Estimates, from a fitted model

# ML-estimated lattice parameter a [nm]; ML-estimated Debye temperature [kelvin]; ML-estimated formation enthalpy [eV/atom]; ML-estimated thermal conductivity κ [W/(m K)]; ML-estimated highest phonon frequency [cm⁻¹]
Ni1.81Mg0.19GeO4 (Fd-3m): 0.857, 590, -1.73, 7.9, 775
ZrAl<sub>12</sub> (#225): 0.881, 450, -0.18, 37.7, 348
Al<sub>3</sub>Ru<sub>5</sub>O<sub>12</sub> (#217): 0.794, 531, -1.89, 8.0, 769
Sc6FeSe2 (P-62m): 0.759, 324, -0.91, 2.40, 278
Ba2FeMo0.1W0.9O6 (Fm-3m): 0.794, 361, -2.66, 2.36, 798
Tb<sub>6</sub>TaBi<sub>2</sub> (#189): 0.782, 184, -0.53, 2.46, 157
La2Co3Cl (P63/mmc): 0.5082, 215, -0.66, 4.95, 276
Co2NiGe2S2 (R-3m): 0.5504, 388, -0.41, 2.29, 393
Ca<sub>6</sub>Mn<sub>23</sub> (#225): 0.6064, 336, -0.02, 5.5, 280
Ba<sub>2</sub>C<sub>3</sub> (#220): 0.795, 199, -0.15, 2.35, 1627
ErBr (#221): 0.3952, 179, -1.53, 1.88, 143
Mg<sub>2</sub>NiAu<sub>5</sub>B<sub>2</sub> (#127): 0.863, 227, -0.24, 26.8, 570
Cu<sub>1.08</sub>Mn<sub>0.93</sub>As<sub>0.891</sub>N<sub>0.099</sub> (#129): 0.3896, 269, -0.18, 3.02, 322
GdScO (I4/mmm): 0.3836, 339, -2.22, 5.2, 377
SrZr<sub>0.99</sub>V<sub>0.01</sub>Ge<sub>3</sub>O<sub>9</sub> (#188): 0.751, 430, -2.57, 2.34, 915
La<sub>2</sub>Pb<sub>3</sub>Pt (#191): 0.695, 175, -0.79, 9.1, 152